Estimates, from a fitted model

Columns: ML-estimated hardness [GPa]; ML-estimated mean atomic volume [Å³]; ML-estimated characteristic Debye temperature [K]
HfTaMn = 8 17.1 286
Ta0.79V0.21C = 34 10.7 612
cubic Cs12Bi4S13 (I-43m, No. 217) = 0.72 38 124
MoCl = 1.8 21 191
BiAsO5 = 4.6 14.3 314
cubic Mg2Ge0.1Sn0.9 (Fm-3m, No. 225) = 3.1 25 355
In2PtS4 = 2.7 22 217
Na3O8SSc5 = 5.9 12.9 558
MgCo7 = 2.6 12.0 422
Cu1.1Pt0.83Pd0.14Bi0.97O0.1776S2.7824 = 1.6 19.9 215
AlMn2O2 = 9 11.1 518
Hf0.6Nb0.4C0.94 = 28 12.0 597
CePCo3 = 7.2 13.9 347
Si2HfAg5 = 3.7 16.7 263
ScMn2O2 = 7.9 12.0 475
Mo5GeB2 = 16 12.7 484
hexagonal Nb2.13Mn0.87 (P6_3/mmc, No. 194) = 7.4 16.2 358
W(BrS)2 = 1.2 27 143
C2PtGd = 7.2 14.1 345
AlFe0.7Mn0.3 = 5.6 12.9 529
SmMoB4 = 22 10.9 718
NiMn2Fe2 = 2.5 12.4 409
NbSbWC3 = 15 12.9 451
Cr6YSe8 = 3.3 19.6 251